triclinic In<sub>3</sub>Ga<sub>3</sub>Au<sub>2</sub>Se<sub>6</sub>O<sub>6</sub> (P1, #1), native Ga interstitial (Ga<sub>i</sub>) | ML-HSE06 (remark: further charges may be stable) | (+1/0) defect level above the top of the valence band 1.15 eV
Zn2SeS (P-4m2), Se on Zn's site | ML-r2SCAN with HSE06 band edges (remark: further charges may be stable) | (+1/0) defect level above the top of the valence band 0.62 eV
tetragonal KClO<sub>4</sub> (I4<sub>1</sub>/a, #88), missing O atom (VO) | ML-DD-RSH-CAM (remark: further charges may be stable) | (+1/0) defect level above the top of the valence band 3.60 eV
monoclinic MgMnS<sub>3</sub> (P2<sub>1</sub>/c, #14), S-on-Mg antisite defect (SMg) | ML-r2SCAN+rVV10 with HSE06 band edges (remark: further charges may be stable) | (+1/0) defect level above the top of the valence band 0.54 eV
Pr2ZnO4 (I41/a), O vacancy | ML-HSE06 (remark: further charges may be stable; 4f levels left out) | (+1/0) defect level above the top of the valence band 3.14 eV
monoclinic BaSnSb<sub>2</sub>S<sub>6</sub> (C2/c, #15), S-on-Sn antisite defect (SSn) | ML-r2SCAN with HSE06 band edges (remark: further charges may be stable) | (+1/0) defect level above the top of the valence band 0.53 eV
triclinic PtSi<sub>3</sub>P<sub>2</sub> (P1, #1), Se replacing P (SeP) | ML-HSE06 (remark: further charges may be stable) | (+1/0) defect level above the top of the valence band 0.97 eV
tetragonal ThOSe (P4/nmm, #129), F replacing O (FO) | ML-HSE06 (remark: further charges may be stable) | (+1/0) defect level above the top of the valence band 1.60 eV
cubic Li<sub>2</sub>Hf<sub>3</sub>Ge<sub>6</sub>N<sub>12</sub> (P2<sub>1</sub>3, #198), missing N atom (VN) | ML-DD-RSH-CAM (remark: further charges may be stable) | (+1/0) defect level above the top of the valence band 2.53 eV
cubic Y<sub>3</sub>Rh<sub>3</sub>Sb<sub>4</sub> (I-43d, #220), native Sb interstitial (Sb<sub>i</sub>) | ML-HSE06 (remark: further charges may be stable) | (+1/0) defect level above the top of the valence band 0.69 eV
Cu3PS4 (Pmn2_1), Er dopant on a Cu site | ML-HSE06 (remark: further charges may be stable; 4f levels left out) | (+1/0) defect level above the top of the valence band 1.23 eV
triclinic Al<sub>11</sub>In<sub>7</sub>Ga<sub>4</sub>As<sub>22</sub> (P1, #1), As-on-Ga antisite defect (AsGa) | ML-HSE06 (remark: further charges may be stable) | (+1/0) defect level above the top of the valence band 0.87 eV
orthorhombic ordered In<sub>0.5</sub>Al<sub>0.5</sub>N (Pna2<sub>1</sub>, #33), Ge replacing Al (GeAl) | ML-DD-RSH-CAM (remark: further charges may be stable) | (+1/0) defect level above the top of the valence band 3.20 eV
Ca4ZrN4 (P-31m), V on Zr's site | ML-HSE06 (remark: further charges may be stable) | (+1/0) defect level above the top of the valence band 1.53 eV
orthorhombic ordered Hg<sub>0.5</sub>Cd<sub>0.5</sub>S (Pna2<sub>1</sub>, #33), In replacing Cd (InCd) | ML-r2SCAN+rVV10 with HSE06 band edges (remark: further charges may be stable) | (+1/0) defect level above the top of the valence band 1.31 eV
triclinic NaLiPdO<sub>2</sub> (P-1, #2), missing O atom (VO) | ML-HSE06 (remark: further charges may be stable) | (+1/0) defect level above the top of the valence band 0.58 eV
triclinic Sr<sub>6</sub>Y<sub>6</sub>TiGe<sub>3</sub>O<sub>23</sub> (P-1, #2), vanadium replacing Ti | ML-DD-RSH-CAM (remark: further charges may be stable) | (+1/0) defect level above the top of the valence band 2.42 eV
tetragonal Sr<sub>2</sub>CuGaO<sub>3</sub>S (P4/nmm, #129), Dy replacing Sr (DySr) | ML-HSE06 (remark: further charges may be stable; 4f levels left out) | (+1/0) defect level above the top of the valence band 2.03 eV
orthorhombic BaYAgSe<sub>3</sub> (Cmcm, #63), La replacing Ba (LaBa) | ML-HSE06 (remark: further charges may be stable) | (+1/0) defect level above the top of the valence band 2.04 eV
CsCl-type CaO, missing Ca atom (VCa) | ML-r2SCAN+rVV10 with HSE06 band edges (remark: further charges may be stable) | (+1/0) defect level above the top of the valence band 0.47 eV
monoclinic MgV<sub>2</sub>O<sub>6</sub> (C2/m, #12), Fe replacing vanadium (Fe<sub>V</sub>) | ML-r2SCAN with HSE06 band edges (remark: further charges may be stable) | (+1/0) defect level above the top of the valence band 1.27 eV
tetragonal Bi<sub>2</sub>Pt<sub>2</sub>O<sub>5</sub> (P4<sub>2</sub>/m, #84), Cl replacing O (ClO) | ML-r2SCAN with HSE06 band edges (remark: further charges may be stable) | (+1/0) defect level above the top of the valence band 1.49 eV
Zn2AlPN4 (I-4), N on Al's site | ML-HSE06 (remark: further charges may be stable) | (+1/0) defect level above the top of the valence band 1.82 eV
monoclinic InBrF<sub>2</sub> (Cc, #9), missing Br atom (VBr) | ML-HSE06 (remark: further charges may be stable) | (+1/0) defect level above the top of the valence band 2.75 eV